# A fitted model's guesses for possibly hypothetical materials (not calculations)

ML-HSE06 + SOC predicts that a HgZnS (Hg fraction 0.25)/InAs heterostructure, pseudomorphic on GaSb(001) (remark: this method failed a lab check) has a hole barrier from the first layer into the second of -0.62 eV. ML-r2SCAN+rVV10 predicts that Ba3Mn4Zn4As4Se5 in P42/mmc has a bulk modulus of 55 GPa.